These calculated values have been blurred a little, so none is exact.

For a system consisting of a substitutional magnesium impurity at the hafnium site neighboring a substitutional carbon impurity at the oxygen site in m-HfO2, the approximate DFT-r2SCAN binding energy for C_O^3+ + Mg_Hf^2- → (C_O-Mg_Hf)^+ (> 0 is attractive) is 2.6 eV.
In the approximate DFT-HSE06 description of a tellurium monovacancy neighboring a substitutional sodium impurity at the cadmium site in CdTe, the binding energy for Fermi level at the valence band maximum (> 0 is attractive) is about 0.88 eV.
The entry for interstitial hydrogen neighboring an indium monovacancy in InGaZnO4 (P2/m, ordered mixed crystal) records the approximate PBE0 binding energy for V_In^3- + H_i^+ → (V_In-H_i)^2- (> 0 is attractive) as about 2.30 eV.
We report the approximate DFT-r2SCAN binding energy for As_Te^- + In_Cd^+ → (As_Te-In_Cd)^0 (> 0 is attractive) for As on Te's site next to In on Cd's site in zinc-blende CdTe (F-43m) as about 0.5 eV.
For a substitutional fluorine impurity at the oxygen site neighboring a substitutional carbon impurity at the oxygen site in monoclinic Ga2O3, the approximate DFT-HSE06 binding energy for Fermi level at the conduction band minimum (> 0 is attractive) is about 1.37 eV.
Going by approximate PBE0, the binding energy for N_O^- + Y_Hf^- → (N_O-Y_Hf)^2- (> 0 is attractive) for a substitutional yttrium impurity at the hafnium site neighboring a substitutional nitrogen impurity at the oxygen site in ordered Hf0.5Zr0.5O2 (Pc, ordered mixed crystal) should be about -0.37 eV.
With the approximate DFT-HSE06 functional, the binding energy for Li_Ga^0 + O_N^+ → (Li_Ga-O_N)^+ (> 0 is attractive) for a substitutional oxygen impurity at the nitrogen site neighboring a substitutional lithium impurity at the gallium site in GaN works out to 0.96 eV.
Going by approximate DFT-HSE06, the binding energy for Fermi level at the host's own trapped hole's level (> 0 is attractive) for Ge on In's site next to Si on In's site in bixbyite In2O3 (Ia-3) should be 0.03 eV.
For the binding energy for Y_Sn^+ + V_O^2+ → (Y_Sn-V_O)^3+ (> 0 is attractive) for Y on Sn's site next to a vacancy of O in alpha-SnO (P4/nmm) (remark: Y_Sn–v_O(+3) has rearranged away from the named sites), the approximate DFT-r2SCAN value is about 0.0 eV.
For a substitutional lanthanum impurity at the hafnium site neighboring a substitutional carbon impurity at the oxygen site in ordered Hf0.5Zr0.5O2 (Pc, ordered mixed crystal) (remark: the host may rearrange around C_O–La_Hf(+5); C_O–La_Hf(+5) may not be converged; the host may rearrange around C_O(+6); C_O(+6) may not be converged), we find the approximate PBE0 binding energy for C_O^6+ + La_Hf^- → (C_O-La_Hf)^5+ (> 0 is attractive) to be 1.35 eV.
The entry for C on S's site next to Ta on Mo's site in 2H-MoS2 (P63/mmc) records the approximate DFT-HSE06 binding energy for Fermi level at the conduction band minimum (> 0 is attractive) as about -0.8 eV.
Checked the approximate PBE0 binding energy for Al_Si^- + Zr_Si^0 → (Al_Si-Zr_Si)^- (> 0 is attractive) for a substitutional zirconium impurity at the silicon site neighboring a substitutional aluminum impurity at the silicon site in alpha-quartz SiO2 (P3221) and got 0.2 eV.
If approximate DFT-HSE06 is used for a substitutional fluorine impurity at the carbon site neighboring a substitutional aluminum impurity at the silicon site in 4H-SiC, the resulting binding energy for Al_Si^- + F_C^3+ → (Al_Si-F_C)^2+ (> 0 is attractive) is 2.0 eV.
The value we adopt for the approximate DFT-HSE06 binding energy for F_O^- + Zn_Al^- → (F_O-Zn_Al)^2- (> 0 is attractive) of a substitutional zinc impurity at the aluminum site neighboring a substitutional fluorine impurity at the oxygen site in sapphire (Al2O3) is about 1.24 eV.
The approximate DFT-HSE06 number for the binding energy for Fermi level in the middle of the gap (> 0 is attractive) of a substitutional silicon impurity at the gallium site neighboring a substitutional boron impurity at the gallium site in GaN is about 0.1 eV.
